Machine-learning estimates for real and hypothetical materials

Ca2SiS8O28 (space group P2_1/c) | ML-r²SCAN | CBM effective mass: 0.75 m₀
Fe4V7Nb2Ta (space group P4/mmm) | ML-r²SCAN | electrical resistivity at 300 K: 26.2 uOhm cm
amorphous Bi43C34H23 at 2.102 g/cm³ | ML-r²SCAN+rVV10 (remark: a learned potential made the glass) | Young's modulus of elasticity: 54 GPa
BeSiAsP (space group I2_12_12_1), Vac_P center | ML-DD-RSH-CAM (remark: further charges may be stable) | ε(0/-) − Ev: 1.45 eV
SrAl4O7(001) deposited on BaSnO3(110) | ML-r²SCAN+rVV10 (remark: this method failed a lab check) | work per unit area to separate the interface into two free surfaces: 2.31 J m-2
CaCdBeSO4F4 (space group Pmma) | ML-HSE06 | high-frequency dielectric constant ε∞: 2.32
CdSiSnHg2As6 (space group C2/m) | ML-r²SCAN | hole eff. mass: 0.37 m₀
Be(0001) coating on KTaO3(110) | ML-r²SCAN+rVV10 with HSE06 band edges | Ec − EF at the interface: -0.33 eV
Pb3Ga2Sr3 (0001) surface (space group P6_3/mcm) | ML-r²SCAN | vacuum work function: 3.32 eV
Cu2CdSnSe2S2 (space group C2), Ge on S's site, in the growth that favours it most | ML-r²SCAN with HSE06 band edges (remark: further charges may be stable) | energy of defect formation with the Fermi level at the gap centre: 1.95 eV
Ti2B3 (space group P-1), (010) surface | ML-r²SCAN | vacuum work function: 3.76 eV
interface of Ga0.8125In0.1875Sb with InSb0.125As0.875, coherently strained to (001)-oriented InAs | ML-HSE06 + SOC (remark: this method failed a lab check) | ΔEc (InAs0.875Sb0.125 relative to In0.1875Ga0.8125Sb): -0.81 eV
Nb4GeC2P (space group P-6m2) | ML-r²SCAN+rVV10 | shear modulus G: 121 GPa
Li impurity in W at T = 400 K | ML-r²SCAN | free energy of grain boundary segregation: -0.85 eV
Na2ZnPtO4 (space group P2/c) | ML-r²SCAN | high-frequency dielectric constant ε∞: 4.62
VGe2/GaN(0001) contact | ML-r²SCAN | interface energy per unit area: 1.77 J m-2